Rough figures, taken from calculations and perturbed at random

## Hf0.5Zr0.5O2 in hafnia's polar orthorhombic form, with Hf and Zr in alternate (001) planes, interstitial Ar atom with charge 0
approximate r2SCAN results
remark: r2SCAN's barrier changed by -0.35 eV from the smaller supercell to the larger, so it may not be converged in the cell's size
migration barrier (along [0 0 1]): 1.59 eV